ML-r2SCAN meta-GGA predicts that Nb$_{3}$V$_{2}$Mo$_{3}$ in Immm, No. 71 has a N(E$_{F}$) with SOC of 0.77 per eV per atom. ML-r2SCAN shifted to the HSE06 gap predicts that Nd$_{2}$Ti$_{3}$O$_{8}$F$_{2}$ in Pbcn, No. 60 has an optical absorption edge at 10 μm⁻¹ (direct transitions only) of 5.13 eV.